Estimates for ideal, clean interfaces

Q: What does ML-estimated r2SCAN+rVV10 give for Ti(0001) on TiC(110) (rock salt structure) (remark: this method has passed no lab check, and failed one on pairs that react)?
A: The ideal work of separation is 5.69 J/m^2.

Task: estimate the ML-estimated r2SCAN+rVV10 result for Au(001)/MgB₂(101̄1) (remark: this method has passed no lab check, and failed one on pairs that react).
Answer: ideal work of separation 2.53 J/m^2

Q: What does ML-estimated r2SCAN+rVV10 give for the YSi₂(112̄0) [P6/mmm]/MoO₃(100) [Pnma] interface (remark: this method failed a lab check: work of separation)?
A: The ideal work of separation is 2.42 J/m^2.

Q: What does ML-estimated r2SCAN+rVV10 give for the TaB₂(0001) [P6/mmm]/HfMo₂(110) [Fd3̄m] interface?
A: The ideal work of separation is 4.93 J/m^2.

Q: What does ML-estimated r2SCAN+rVV10 give for the TbHg(100) [Pm3̄m]/FePt(101) [P4/mmm] interface?
A: The ideal work of separation is 3.4 J/m^2.

Task: estimate the ML-estimated r2SCAN+rVV10 result for Pm-3m Ti3InN(100) on P-4m2 InGaP2(112) [zincblende (110)] (remark: this method failed a lab check: work of separation).
Answer: ideal work of separation 2.31 J/m^2

Task: estimate the ML-estimated r2SCAN+rVV10 result for the MnPt(110) [P4/mmm]/MoGe₂(001) [Pnma] interface.
Answer: ideal work of separation 3.23 J/m^2

Task: estimate the ML-estimated r2SCAN+rVV10 result for the CuAl₂(101) [I4/mcm]/BiCuS₂(001) [Pnma] interface (remark: this method failed a lab check: work of separation).
Answer: ideal work of separation 1.31 J/m^2